Estimated by a model fitted to DFT

Task: estimate the ML-estimated r2SCAN+rVV10 result for Pt (111)/HfSi (111) (remark: this method has passed no lab check, and failed one on pairs that react).
Answer: work of separation 4.49 J/m²

Task: estimate the ML-estimated r2SCAN+rVV10 result for Fm$\bar{3}$m TiN (100)/Pmmn Cu$_{3}$Ge (001).
Answer: work of separation 1.56 J/m²

Task: estimate the ML-estimated r2SCAN+rVV10 result for I$\bar{4}$ Cu$_{2}$ZnSnS$_{4}$ (001)/Fm$\bar{3}$m MnS (100).
Answer: work of separation 0.98 J/m²

Q: What does ML-estimated r2SCAN+rVV10 give for Cd(0001) on Li3PO4(010) (lithiophosphate structure) (remark: this method failed a lab check: a work of adhesion's change between two substrates)?
A: The work of separation is 0.37 J/m².

Q: What does ML-estimated r2SCAN+rVV10 give for Fm$\bar{3}$m ZrO$_{2}$ (111)/Pnma BaCl$_{2}$ (001)?
A: The work of separation is 0.46 J/m².

Task: estimate the ML-estimated r2SCAN+rVV10 result for P2$_{1}$/c Pd$_{7}$Se$_{2}$ (10$\bar{1}$)/Fm$\bar{3}$m RbF (100) (remark: this method failed a lab check: work of separation).
Answer: work of separation 0.43 J/m²

Task: estimate the ML-estimated r2SCAN+rVV10 result for Cd (0001)/BaF$_{2}$ (110) (remark: this method failed a lab check: a work of adhesion's change between two substrates).
Answer: work of separation 0.38 J/m²

Q: What does ML-estimated r2SCAN+rVV10 give for I4/mcm Hf$_{2}$Si (001)/Fm$\bar{3}$m PtSn$_{2}$ (110)?
A: The work of separation is 3.03 J/m².

Task: estimate the ML-estimated r2SCAN+rVV10 result for P-4m2 CdZnTe2(100) [zincblende (110)] on Cmcm CaPtO3(110).
Answer: work of separation 1.2 J/m²

Q: What does ML-estimated r2SCAN+rVV10 give for Fm$\bar{3}$m InTe (111)/Fd$\bar{3}$m C (111) (remark: this method failed a lab check: work of separation)?
A: The work of separation is 2.4 J/m².

Q: What does ML-estimated r2SCAN+rVV10 give for Pm$\bar{3}$m Fe$_{4}$N (100)/P4/nmm CuMnAs (100)?
A: The work of separation is 3.34 J/m².

Task: estimate the ML-estimated r2SCAN+rVV10 result for P$\bar{4}$3m Cu$_{3}$TaTe$_{4}$ (110)/F$\bar{4}$3m InAs (110).
Answer: work of separation 0.63 J/m²

Task: estimate the ML-estimated r2SCAN+rVV10 result for P$\bar{6}$2m TaN (10$\bar{1}$1)/Fm$\bar{3}$m LiBr (110) (remark: this method failed a lab check: work of separation).
Answer: work of separation 1.07 J/m²

Q: What does ML-estimated r2SCAN+rVV10 give for Pt3Sn(111) on BN(110) (zinc blende structure) (remark: this method failed its lab check)?
A: The work of separation is 1.04 J/m².

Q: What does ML-estimated r2SCAN+rVV10 give for Fm$\bar{3}$m Pt (100)/R$\bar{3}$c TeO$_{3}$ (11$\bar{2}$0) (remark: this method failed a lab check: work of separation)?
A: The work of separation is 2.38 J/m².

Q: What does ML-estimated r2SCAN+rVV10 give for P2$_{1}$2$_{1}$2 Pd$_{7}$Se$_{4}$ (010)/Pbcn Mo$_{2}$C (010)?
A: The work of separation is 3.56 J/m².

Task: estimate the ML-estimated r2SCAN+rVV10 result for Fm$\bar{3}$m YH$_{2}$ (110)/Cc Cu$_{2}$GeS$_{3}$ (010) (remark: this method failed a lab check: work of separation).
Answer: work of separation 2.02 J/m²

Q: What does ML-estimated r2SCAN+rVV10 give for P63/mmc Os(10-11) on P63/mmc WS2(0001) (remark: this method failed a lab check: work of separation)?
A: The work of separation is 1.17 J/m².

Task: estimate the ML-estimated r2SCAN+rVV10 result for P6/mmm ScB$_{2}$ (0001)/Fm$\bar{3}$m LuS (100).
Answer: work of separation 3.63 J/m²

Task: estimate the ML-estimated r2SCAN+rVV10 result for I4/mmm NbPd$_{3}$ (001)/Fm$\bar{3}$m SrSe (100) (remark: this method failed a lab check: work of separation).
Answer: work of separation 1.2 J/m²

Task: estimate the ML-estimated r2SCAN+rVV10 result for I4/mcm CuAl$_{2}$ (110)/P3$_{1}$21 GeO$_{2}$ (01$\bar{1}$1) (remark: this method failed a lab check: work of separation).
Answer: work of separation 2.71 J/m²

Q: What does ML-estimated r2SCAN+rVV10 give for F$\bar{4}$3m CuI (100)/P$\bar{4}$m2 AlInAs$_{2}$ (100) [zincblende (110)]?
A: The work of separation is 0.65 J/m².

Q: What does ML-estimated r2SCAN+rVV10 give for I$\bar{4}$2m V$_{3}$S (101)/P6$_{3}$/mmc Ti$_{2}$AlN (0001)?
A: The work of separation is 3.96 J/m².

Q: What does ML-estimated r2SCAN+rVV10 give for P2$_{1}$/m PbTi$_{3}$O$_{7}$ (100)/Ama2 Sr$_{2}$SnS$_{4}$ (100)?
A: The work of separation is 0.89 J/m².